Machine-learning estimates for materials that may not exist (not simulated directly)

At the ML-HSE06 + SOC level, In0.875Ga0.125As/Zn0.8125Cd0.1875S0.4375Te0.5625 on InP(001) (remark: this method failed a lab check) shows an electron barrier from the first layer into the second of 0.98 eV.

According to ML-HSE06 + SOC, the interface of AlAs0.75P0.25 with InAs0.5P0.5, pseudomorphic on GaAs(001) (remark: this method failed a lab check) has an electron barrier from the first layer into the second of -0.39 eV.

At the ML-HSE06 + SOC level, the interface of In0.3125Al0.6875N with AlSb, pseudomorphic on GaN(0001) (remark: this method failed a lab check) shows an electron barrier from the first layer into the second of 0.03 eV.

According to ML-HSE06 + SOC, the interface of In0.1875Ga0.8125As0.25Sb0.75 with In0.625Al0.3125Ga0.0625As0.8125Sb0.1875, pseudomorphic on GaSb(001) (remark: this method failed a lab check) has an electron barrier from the first layer into the second of -0.14 eV.

At the ML-HSE06 + SOC level, GaAs0.625P0.375/AlP on Al0.25Ga0.75P(110) (remark: this method failed a lab check) shows an electron barrier from the first layer into the second of -0.47 eV.

According to ML-HSE06 + SOC, the interface of Zn0.0625Cd0.9375Te with CdSe0.125Te0.875, pseudomorphic on CdTe(001) (remark: this method failed a lab check) has an electron barrier from the first layer into the second of -0.15 eV.

At the ML-HSE06 + SOC level, the interface of Si0.9375Ge0.0625 with GaAs, pseudomorphic on GaP0.625Sb0.375(001) (remark: this method failed a lab check) shows an electron barrier from the first layer into the second of 0.55 eV.

At the ML-HSE06 + SOC level, the interface of In0.5Al0.5As with AlAs, pseudomorphic on GaAs(110) (remark: this method failed a lab check) shows an electron barrier from the first layer into the second of 0.09 eV.